ML-r²SCAN gives RbAs4F13 [I-4] a hole effective mass of 9.8 m_0.
ML-r2SCAN+rVV10 predicts that Ba3Al2Bi4 [C2/c] has a hole effective mass of 0.292 m_0.
ML-r²SCAN gives cubic SnThBa2O6 [Fm-3m] a hole effective mass of 1.71 m_0.
ML-r²SCAN predicts that monoclinic Na3YbP2O8 [C2/m] has a hole effective mass of 9.1 m_0.
ML-r2SCAN+U predicts that monoclinic NaFe3As3O12 [C2/c] has a hole effective mass of 17.5 m_0.
ML-r2SCAN+rVV10 gives cubic Rh2ZnTe4 [Fd-3m] a hole effective mass of 1.19 m_0.
ML-r2SCAN+rVV10 gives triclinic Zn8TeSe2S5 [P1] a hole effective mass of 0.76 m_0.
ML-r2SCAN+U gives orthorhombic NiTeO4 [Pnc2] a hole effective mass of 4.9 m_0.
an ML model of a calculation of effective masses (r2SCAN on HSE06+D3's structure, without spin-orbit coupling) gives trigonal MgIBr [P-3m1] a mean hole effective mass mh* of 1.47 m_0.
ML-r²SCAN gives tetragonal thallium dihydrogen arsenate (TlH2AsO4) [I-42d] a hole effective mass of 2.41 m_0.
ML-r²SCAN predicts that CsK2RbB10O17 [C2/c] has a hole effective mass of 11.4 m_0.
ML-r2SCAN+rVV10 gives monoclinic C23H19N3O2 [C2] a hole effective mass of 10.1 m_0.
ML-r²SCAN gives hexagonal ScHPo [P-6m2] a hole effective mass of 0.246 m_0.
ML-r2SCAN+rVV10 gives cubic Co3Ta3Sb4 [I-43d] a hole effective mass of 2.82 m_0.
ML-r2SCAN+U predicts that Na6TiCu3Si2O12 [P21/c] has a hole effective mass of 8.9 m_0.
ML-r²SCAN gives Rb2PbCrO6 [Fm-3m] a hole effective mass of 2.70 m_0.
ML-r2SCAN+U gives triclinic Zn2MnAs2O8 [P-1] a hole effective mass of 13.4 m_0.
ML-r2SCAN+rVV10 gives PScS3 [Pnma] a hole effective mass of 1.46 m_0.
ML-r²SCAN predicts that tetragonal Cr2Rb3H3O16 [I-42m] has a hole effective mass of 22.5 m_0.
ML-r²SCAN predicts that HfNF [P21/c] has a hole effective mass of 1.01 m_0.
ML-r2SCAN+rVV10 predicts that monoclinic TaSr3K6P3Se16 [P2_1/m] has a hole effective mass of 2.45 m_0.
ML-r²SCAN predicts that monoclinic Nb3As3S4O8 [Pc] has a hole effective mass of 2.44 m_0.
ML-r²SCAN predicts that tetragonal Be2Rb3HF6 [I4/mmm] has a hole effective mass of 8.0 m_0.
ML-r2SCAN+rVV10 predicts that triclinic SnCa3Ba7I16 [P-1] has a hole effective mass of 5.4 m_0.
ML-r2SCAN+rVV10 gives triclinic Bi3Mg7Ca8Br3O18 [P1] a hole effective mass of 1.27 m_0.
ML-r²SCAN predicts that monoclinic SrBaGe4O9F2 [Pm] has a hole effective mass of 4.2 m_0.
ML-r²SCAN predicts that trigonal Zr2HfBa3O9 [P-3m1] has a hole effective mass of 2.14 m_0.
ML-r2SCAN+rVV10 predicts that orthorhombic CaBaK2Sb2 [Pmc2_1] has a hole effective mass of 1.23 m_0.
ML-r2SCAN+rVV10 predicts that Si8Ge8SeS7 [P21] has a hole effective mass of 0.62 m_0.
ML-r2SCAN+rVV10, without spin-orbit coupling, averaged at 300 K, over all directions gives La3AgSiSe7 [P63] a mean hole effective mass mh* of 1.29 m_0.
ML-r2SCAN+rVV10 predicts that tetragonal PuPbI6 [P-4n2] has a hole effective mass of 1.37 m_0.
ML-r²SCAN gives monoclinic Ga21Na3K3Sb [Cm] a hole effective mass of 0.306 m_0.